Estimates for ideal, clean interfaces

surrogate r²SCAN+rVV10 gives a film of ZrSi2-type HfGe2(010) on fluorite-type NiSi2(110) a work of separation of 2.7 J/m². surrogate r²SCAN+rVV10 gives Li2O(111) covered by K(110) (remark: this method failed a lab check: a work of adhesion's change between two substrates) a work of separation of 0.2 J/m².